Estimated by a model fitted to DFT

Crystal, Theory, Remark, Work of separation [J/m²]
cubic PtAl(110)/cubic ZnGa2O4(110) junction, surrogate r2SCAN+rVV10, this method failed a lab check: work of separation, 2.06
body-centered cubic Mo(110)/tetragonal CuInS2(101) junction, surrogate r2SCAN+rVV10, this method failed a lab check: work of separation, 2.72
trigonal HfSe2(0001)/rhombohedral CdCl2(0001) junction, surrogate r2SCAN+rVV10, -, 0.22
Cmcm YSi(111) on R-3m NaInS2(10-14), surrogate r2SCAN+rVV10, this method failed a lab check: work of separation, 0.86
orthorhombic YCuS2(001)/trigonal SnSe2(0001) junction, surrogate r2SCAN+rVV10, -, 0.32
CuZn(110)/CeO2(111) interface, surrogate r2SCAN+rVV10, this method failed a lab check: a work of adhesion's change between two substrates, 1.28
β-BaB2O4(11-20)/cubic LiCl(100) junction, surrogate r2SCAN+rVV10, -, 0.52
tetragonal WSi2(001)/rhombohedral Ba2PCl(10-14) junction, surrogate r2SCAN+rVV10, this method failed a lab check: work of separation, 1.32
tetragonal Ta3B2(110)/SiO2(101) [I-42d] junction, surrogate r2SCAN+rVV10, this method failed a lab check: work of separation, 2.89
orthorhombic Pb3O4(100)/cubic C(110) junction, surrogate r2SCAN+rVV10, -, 2.2
bcc Cr(111)/rhombohedral CaPdF6(11-20) junction, surrogate r2SCAN+rVV10, this method failed a lab check: work of separation, 4.13
cubic Cu3Au(110)/hexagonal Hf(10-10) junction, surrogate r2SCAN+rVV10, -, 3.89
TaN(10-11) [P-62m]/rhombohedral PtTe(0001) junction, surrogate r2SCAN+rVV10, -, 1.12
tetragonal BaMoO4(112)/orthorhombic antiperovskite Ba3GeO(010) junction, surrogate r2SCAN+rVV10, -, 0.93
cubic CaS(100)/tetragonal ZnSnAs2(110) junction, surrogate r2SCAN+rVV10, -, 0.55
Be(0001)/MgB-terminated MgB2(10−14) interface, surrogate r2SCAN+rVV10, "this method has passed no lab check, and failed one on pairs that react", 2.41